Formula  Symmetry  Case  Functional  Remark  Result
rubidium gadolinium copper oxide (RbGd₂CuO₄)  Cmcm, #63  -  ML-r2SCAN  -  bulk modulus 96 GPa
magnesium cadmium telluride (Mg₃CdTe₄)  P4̄3m, #215  Hᵢ defect  an ML model of the study of a defect (r2SCAN+rVV10, against HSE06's band edges)  further charges may be stable  defect formation energy at mid-gap under the most favorable growth conditions 2.0 eV
calcium pyroniobate  C2/m, #12  N_O defect  ML-r2SCAN with HSE06 band edges  further charges may be stable  ε(0/1−) − Ev 2.2 eV
Mo₃B₂ (201)/LiTa₃O₈ (111̄) interface  -  -  ML-r2SCAN+rVV10  this method failed a lab check  ideal work of separation (W_sep) 1.6 J/m2
Nd₂NiS₂O₁₄Te₂  P1̄, #2  -  ML-r2SCAN  -  enthalpy of formation -2.0 eV/atom
ScHf5Ta6  C2/m  -  ML-LDA  -  enthalpy of formation 0.1 eV/atom
In₀.₃₇₅Al₀.₄₃₇₅Ga₀.₁₈₇₅As₀.₅₆₂₅Sb₀.₄₃₇₅/In₀.₃₁₂₅Ga₀.₆₈₇₅As₀.₀₆₂₅Sb₀.₉₃₇₅ heterojunction, strained to GaSb (001)  -  -  ML-HSE06 + SOC  this method failed a lab check  CBO (In₀.₃₁₂₅Ga₀.₆₈₇₅As₀.₀₆₂₅Sb₀.₉₃₇₅ − In₀.₃₇₅Al₀.₄₃₇₅Ga₀.₁₈₇₅As₀.₅₆₂₅Sb₀.₄₃₇₅) 0.0 eV
intermetallic Fe₂CoPd₂(105) surface  I4/mmm, #139  -  ML-r2SCAN  -  E_vac − EF 4.7 eV
Ga₂AlSb₃Se₁₂  Pmn2₁, #31  -  ML-HSE06  -  estimated bandgap energy 1.6 eV
intermetallic Sr₃Pt₄Cd₇  Immm, #71  -  ML-r2SCAN  -  estimated bandgap energy 0.0 eV
C₉H₁₂BiIO₅  P1̄, #2  -  ML-HSE06  -  estimated bandgap energy 4.3 eV
Si₀.₁₅₆₂₅Ge₀.₇₅Sn₀.₀₉₃₇₅/Si heterojunction, strained to Si₀.₅Ge₀.₅ (001)  -  -  ML-HSE06 + SOC  this method failed a lab check  CBO (Si − Si₀.₁₅₆₂₅Ge₀.₇₅Sn₀.₀₉₃₇₅) -0.6 eV